Machine-learning estimates for materials that may not exist (not first-principles results):

C4 Nb3 Ti1 (No. 166) by ML-r²SCAN -> absorption of a small sphere in water (700 to 1350 nm) 8.35 μm²/μm³
Nb7Rh6B8 (P6/m) by ML-r²SCAN -> vibrational free energy (200 K) 47.6 meV/atom
Dy2 Hf1 Se5 (No. 62) by ML-r²SCAN -> distance to the next valence band 0.159 eV
F8 Li2 Pb1 Rb1 (No. 15) by ML-r²SCAN -> estimated band gap with spin-orbit coupling 1.85 eV
Bi1 La1 Zr1 (No. 129) by ML-r2SCAN+rVV10 -> reflectance (dip in reflectance) 39.5 %
Ir1 Ni4 Ti1 (No. 12) by ML-r²SCAN -> magnetisation 0.128 T
hexagonal Ni₃N(0001) on orthorhombic Zr₂Se(100) by ML-r2SCAN+rVV10 -> shortest distance across 2.30 Å
Pd2SnAs (Pmmn) by ML-r²SCAN -> interband ε2 (5 eV) 6.86